# Values estimated by a neural network for materials that may not exist (not first-principles results)

single-layer tin selenide/Td-WTe2 interface by ML-r2SCAN+rVV10 -> unrelaxed W_sep 0.4 J/m²
single-layer hafnium diselenide/platinum(100) interface by ML-r2SCAN+rVV10 -> unrelaxed W_sep 1.5 J/m²
single-layer WSi2N4/titanium disulfide interface by ML-r2SCAN+rVV10 -> unrelaxed W_sep 0.3 J/m²
monolayer SnS on Re(10-10) by ML-r2SCAN+rVV10 -> unrelaxed W_sep 3.1 J/m²
single-layer indium monoselenide/1T-TaSe2 interface by ML-r2SCAN+rVV10 -> unrelaxed W_sep 0.2 J/m²
single-layer bismuth oxyiodide/nickel disilicide (110) interface by ML-r2SCAN+rVV10 -> unrelaxed W_sep 0.3 J/m²
single-layer gallium telluride/cadmium(10-10) interface by ML-r2SCAN+rVV10 -> unrelaxed W_sep 0.3 J/m²
single-layer molybdenum disulfide/hafnium(0001) interface by ML-r2SCAN+rVV10 -> unrelaxed W_sep 3.2 J/m²
single-layer α-In2Se3 (tetrahedral indium down)/osmium(10-10) interface by ML-r2SCAN+rVV10 -> unrelaxed W_sep 4.0 J/m²
monolayer PbI2 on Ti2CCl2 by ML-r2SCAN+rVV10 -> unrelaxed W_sep 0.2 J/m²
single-layer gallium selenide/rhenium(10-10) interface by ML-r2SCAN+rVV10 -> unrelaxed W_sep 2.0 J/m²
single-layer titanium trisulfide/nickel(100) interface by ML-r2SCAN+rVV10 -> unrelaxed W_sep 3.4 J/m²
single-layer hafnium disulfide/dicalcium nitride interface by ML-r2SCAN+rVV10 -> unrelaxed W_sep 2.1 J/m²
single-layer molybdenum diselenide/cobalt disilicide (110) interface by ML-r2SCAN+rVV10 -> unrelaxed W_sep 0.7 J/m²
single-layer titanium trisulfide/tantalum diselenide interface by ML-r2SCAN+rVV10 -> unrelaxed W_sep 0.3 J/m²
monolayer ZrNCl on As(01-12) by ML-r2SCAN+rVV10 -> unrelaxed W_sep 0.3 J/m²